Estimated by a model fitted to DFT

{"compound": "ZrO2", "space_group": "P21/c", "system": "Ni_Zr–V_Zr pair with charge +2, monoclinic", "method": "ML-HSE06", "long-range migration barrier [eV]": 3.15}
{"compound": "C", "system": "Ni on interstitial sites [+1], diamond-cubic", "method": "estimated r2SCAN", "diffusion barrier [eV]": 0.4}
{"compound": "YF3", "space_group": "Pnma", "system": "migration of interstitial selenium, orthorhombic, charge +2", "method": "ML-estimated HSE06", "energy barrier for diffusion (excluding formation) [eV]": 1.32}
{"compound": "BAs", "system": "+2 state of Sr on B moving with a neighbouring V_B, zinc-blende", "method": "surrogate HSE06", "diffusion barrier [eV]": 3.68}